| compound | symmetry | method | formation energy [eV atom⁻¹] |
|---|---|---|---|
| SnV2F12 | P-1, #2 | ML-r2SCAN | -2.96 |
| Nb7B2 | P-3m1, #164 | ML-r2SCAN | -0.25 |